Properties predicted by machine learning for known or invented materials.

formula  space group  case  functional  remark  result
AuBiSe<sub>2</sub>  R-3m, No. 166  -  ML-r2SCAN+rVV10  -  formation enthalpy -0.20 eV atom⁻¹
CrP<sub>4</sub>Zn<sub>3</sub>  P1, No. 1  -  ML-HSE  -  predicted E<sub>gap</sub> 0.14 eV
FeKSe<sub>2</sub>  C2/c, No. 15  -  ML-r2SCAN and HSE06  -  ε<sub>s</sub> 8.9
YCu<sub>5</sub>/InAs(110)  -  -  ML-r²SCAN  -  interfacial energy 0.15 J m⁻²
CCsN<sub>2</sub>OSc (102) surface  P4/nmm, No. 129  -  ML-r²SCAN  -  ionization potential 4.13 eV
a-Si<sub>0.39</sub>Li<sub>0.32</sub>Sr<sub>0.29</sub>O<sub>1.23</sub>  -  -  ML-r2SCAN+rVV10  a learned potential made the glass  tensile modulus 66 GPa
ordered Zn<sub>0.25</sub>Cd<sub>0.75</sub>Te  P-43m, No. 215  temperature: 300  ML-r2SCAN+rVV10  -  isotopically pure average lattice thermal conductivity at 300 K (r2SCAN, BTE) 4.6 W/(m·K)
BPaRu<sub>3</sub>  Pm-3m, No. 221  -  ML-r²SCAN  -  plasma frequency 3.59 eV
Ba0.5Pb0.5SnO3/BaSnO3 on SrZr0.5Sn0.5O3(001)  -  -  an ML model of a dielectric-dependent hybrid + SOC  this method failed a lab check  valence-band offset (Ba<sub>0.5</sub>Pb<sub>0.5</sub>SnO<sub>3</sub> minus BaSnO<sub>3</sub>) 0.45 eV
P-3m1 Ta2C(01-11) on R-3 ZnSnF6(01-12)  -  -  ML-r2SCAN+rVV10 with HSE06 band edges  this method failed a lab check  φ<sub>Bn</sub> 0.40 eV
tetragonal MoSi<sub>2</sub>(001)/cubic CsPbBr<sub>3</sub>(110) interface, fit 2  -  -  ML-r2SCAN+rVV10  this method failed a lab check  work of interfacial separation 0.57 J m⁻²
A15 W(100)/cubic CdSe(110) interface  -  -  ML-r2SCAN+rVV10  this method failed a lab check  work of interfacial separation 2.16 J m⁻²
rhombohedral PtTe(0001)/2H delafossite AgAlO<sub>2</sub>(11-20) interface  -  -  ML-r2SCAN+rVV10  this method failed a lab check  work of interfacial separation 0.57 J m⁻²
amorphous Sr<sub>0.8</sub>Ge<sub>0.2</sub>O<sub>1.2</sub> deposited on Ge  -  -  ML-r2SCAN with hybrid band edges  a learned potential made the glass; this method failed a lab check  electron injection barrier 1.91 eV
Ba2SiO4  Pnma  -  ML-HSE  -  ε<sub>s</sub> 17.3
GaNaSb<sub>4</sub>  Pnma, No. 62  temperature: 300  ML-r2SCAN+rVV10  -  isotopically pure average lattice thermal conductivity at 300 K (r2SCAN, BTE) 0.96 W/(m·K)
monoclinic Al<sub>2</sub>Ge<sub>2</sub>O<sub>7</sub>(11-1) covered by orthorhombic NiSi(001)  -  -  ML-r2SCAN+rVV10 with HSE06 band edges  this method failed a lab check  φ<sub>Bn</sub> 1.09 eV
RhCO3  R-3c  -  ML-r2SCAN+U  -  m<sub>h</sub>* 2.45 m_0
La<sub>2</sub>NiO<sub>6</sub>Sn  R-3, No. 148  at T = 300 K  ML-r2SCAN+U+rVV10  -  κ<sub>lat</sub> without phonon-isotope scattering 2.50 W/(m·K)
Al<sub>2</sub>O<sub>4</sub>Ra (0001) surface  P6<sub>3</sub>22, No. 182  -  ML-r²SCAN  -  E<sub>surf</sub> 1.34 J m⁻²
CuS  F-43m  -  ML-r²SCAN  -  plasma frequency 6.09 eV
Li<sub>8</sub>Ni<sub>3</sub>Rh<sub>21</sub>Zn<sub>32</sub>  I4/mmm, No. 139  -  ML-r²SCAN  -  formation enthalpy -0.39 eV atom⁻¹
F<sub>12</sub>InK<sub>2</sub>NaNi<sub>4</sub>  Imm2, No. 44  -  ML-r2SCAN+rVV10  -  formation enthalpy -2.48 eV atom⁻¹
Cs<sub>3</sub>FeH<sub>6</sub>  Fm-3m, No. 225  -  ML-HSE  -  predicted E<sub>gap</sub> 2.76 eV
Ia-3 Mg3P2(110) on F-43m GaAs(110)  -  -  ML-r2SCAN+rVV10  this method failed a lab check  work of interfacial separation 1.55 J m⁻²
MoNbO<sub>7</sub>V<sub>2</sub>  P-3m1, No. 164  -  ML-r2SCAN+U  -  m<sub>h</sub>* 4.0 m_0
BaFeS<sub>3</sub>Sc  P-1, No. 2  Sc-on-Fe antisite, growth conditions giving the lowest defect formation energy  ML-r2SCAN with HSE06 band edges  further charges may be stable  defect formation enthalpy with the Fermi energy at midgap 1.48 eV
Na4Sr16Sn7O32  I-42m  (101) surface, from the bulk band edges  ML-HSE  -  ionization potential 5.31 eV
cubic perovskite rubidium calcium fluoride  -  -  ML-r²SCAN  -  ε<sub>s</sub> 10.6
HfO<sub>12</sub>Ra<sub>4</sub>SnTi<sub>2</sub>  R-3m, No. 166  -  ML-HSE  -  predicted E<sub>gap</sub> 4.26 eV
Ce-Cu-Ga compound CeCu4Ga  Cmmm, #65  neutral Cu vacancy, Cu-rich conditions  ML-r²SCAN  -  ΔE<sub>f</sub> 0.90 eV
Cr<sub>3</sub>Ti<sub>2</sub>W  Cmmm, No. 65  -  ML-r²SCAN  -  formation enthalpy 0.11 eV atom⁻¹